Machine-learning estimates, not calculations

Formula, Theory, Remark, Work of separation (WoS) [J/m^2]
P42/nmc HfO2(001) on Fm-3m CaTe(100), ML-estimated r²SCAN+rVV10, -, 0.62
P63/mmc NiSb(10-10) on P4/nmm PbClF(001), ML-estimated r²SCAN+rVV10, this method failed a lab check: work of separation, 0.25
F-43m InP(110) on Fd-3m Ge(100), ML-estimated r²SCAN+rVV10, -, 1.29
Pmmn Ag3Sn(100) on P-3m1 TiS2(0001), ML-estimated r²SCAN+rVV10, this method failed a lab check: work of separation, 0.79
Imm2 Cu2SnTe3(010) on Fm-3m YSe(100), ML-estimated r²SCAN+rVV10, -, 1.07
P212121 BaSiO3(001) on P-3m1 BaMg2As2(10-11), ML-estimated r²SCAN+rVV10, -, 0.59
P42/mnm FeF2(001) on I41/a HfGeO4(001), ML-estimated r²SCAN+rVV10, -, 1.5
Pbcn V2C(110) on P4/mmm PdHg(111), ML-estimated r²SCAN+rVV10, -, 3.92